As [R-3m], dilute Rh solute
functional: ML-r²SCAN+rVV10
solution energy referenced to the solute's elemental chemical potential: 0.0 eV

triclinic B2BaGeSe6 [P1, no. 1], Ge–Ba antisite pair, charge: 0
functional: ML-r2SCAN meta-GGA
site-exchange energy for two neighboring atoms: 3.4 eV